Calculated results with some random noise added

When a C atom occupying a N lattice site complexed with a C atom occupying a N lattice site in GaN (gallium nitride) is calculated with approximate HSE06 (remark: C_N–C_N(+4) may not be converged; the host may rearrange around C_N–C_N(+4)), the (4+/2+) thermodynamic transition level below the conduction band edge is 3.39 eV. We ran approximate HSE06 on an Y atom occupying an Al lattice site in alpha-Al$_2$O$_3$ and found that its (1+/0) thermodynamic transition level below the conduction band edge is 7.86 eV. When a missing Hf atom complexed with a W atom occupying a Hf lattice site in monoclinic HfO$_2$ (No. 14) is calculated with approximate HSE06 (remark: W_Hf–v_Hf(+2) can rearrange into a lower defect; the host may rearrange around W_Hf–v_Hf(+2); a lower state of W_Hf–v_Hf(+2) may be missing; the host may rearrange around W_Hf–v_Hf(+1); W_Hf–v_Hf can rearrange into a lower defect), the (2+/1+) thermodynamic transition level below the conduction band edge is 4.77 eV. We ran approximate HSE06 on substitutional P complexed with substitutional Bi in Ge and found that its (2+/0) thermodynamic transition level below the conduction band edge is 0.34 eV. We ran approximate HSE06 on the vacancy in diamond (C) and found that its (0/1-) thermodynamic transition level below the conduction band edge is 3.39 eV. When a missing As atom complexed with a Si atom occupying an As lattice site in GaAs (gallium arsenide) is calculated with approximate HSE06, the (2+/0) thermodynamic transition level below the conduction band edge is 0.94 eV.